Approximate values from a learned model for real and hypothetical materials (not first-principles results):

Calculations on a neutral O vacancy in SrFe4O7 (P63/m) (O-rich) with ML-r2SCAN yield an E_f of 3.85 eV.